ML-r²SCAN+rVV10 gives SrGaS₃ (P2₁/c) a r2SCAN-BTE orientationally averaged lattice thermal conductivity at 300 K in the isotopically pure limit of 1.42 W/(m K).
ML-r²SCAN+U predicts that dicalcium ferrite (Ima2) (T = 300 K) has an isotopically pure lattice thermal conductivity of 3.04 W/(m K).
ML-r²SCAN+rVV10 gives In₃AlSb₂As₂ (C2) (T = 300 K) an isotopically pure lattice thermal conductivity of 10.6 W/(m K).
ML-r2SCAN gives Lu₂MgTe₄ (P-1) (T = 300 K) an isotopically pure lattice thermal conductivity of 2.05 W/(m K).
ML-r²SCAN+D4 gives Si₆SnGeO₁₆ (P-1) (temperature: 300) a r2SCAN-BTE orientationally averaged lattice thermal conductivity at 300 K in the isotopically pure limit of 6.6 W/(m K).
ML-r2SCAN gives PdTa(PO₄)₂ (C2/m) (T = 300 K) an isotopically pure lattice thermal conductivity of 4.5 W/(m K).
ML-r²SCAN+U predicts that Hf₃O₅ (C2/m) (T = 300 K) has an isotopically pure lattice thermal conductivity of 7.4 W/(m K).
ML-r2SCAN gives Sr₂Pd₃O₈ (C2/m) (T = 300 K) an isotopically pure lattice thermal conductivity of 13.4 W/(m K).
ML-r2SCAN gives Cd₁₂Zn₄SeS₁₅ (R3m) (T = 300 K) an isotopically pure lattice thermal conductivity of 6.1 W/(m K).
ML-r²SCAN+U predicts that Ni₃TiO₅ (P2₁/c) (T = 300 K) has an isotopically pure lattice thermal conductivity of 9.5 W/(m K).
ML-r²SCAN+rVV10 gives ThZrO₄ (P2/m) (T = 300 K) an isotopically pure lattice thermal conductivity of 8.5 W/(m K).
ML-r²SCAN+rVV10 gives K₃La₃Se₂S₄ (Pmn2₁) (temperature: 300) a r2SCAN-BTE orientationally averaged lattice thermal conductivity at 300 K in the isotopically pure limit of 2.13 W/(m K).
ML-r²SCAN+rVV10 predicts that BaBPS₄ (Pnma) (T = 300 K) has an isotopically pure lattice thermal conductivity of 1.49 W/(m K).
ML-r2SCAN predicts that Na₂AgAs (Cmme) (temperature: 300) has a r2SCAN-BTE orientationally averaged lattice thermal conductivity at 300 K in the isotopically pure limit of 1.40 W/(m K).
ML-r2SCAN gives Cd₄TeOS₂ (I-4) (temperature: 300) a r2SCAN-BTE orientationally averaged lattice thermal conductivity at 300 K in the isotopically pure limit of 3.13 W/(m K).
ML-r²SCAN+rVV10 predicts that NbO₄ (I4₁/a) (T = 300 K) has an isotopically pure lattice thermal conductivity of 4.7 W/(m K).